ML-r2SCAN meta-GGA predicts that orthorhombic PdSn4 (space group Ccce, no. 68) has a wavelength at the reflectance minimum of 589 nm. ML-r2SCAN meta-GGA gives tetragonal PrCoNiB2 (space group I-4m2, no. 119) a wavelength at the reflectance minimum of 430 nm.